## BaSrBeO3 (barium strontium beryllium oxide) in P21/c
ML-DFT (r2SCAN) results
cohesive energy per atom: 5.6 eV atom⁻¹

## Ba6PdFeAu intermetallic in P-31c
ML-DFT (r2SCAN) results
cohesive energy per atom: 2.9 eV atom⁻¹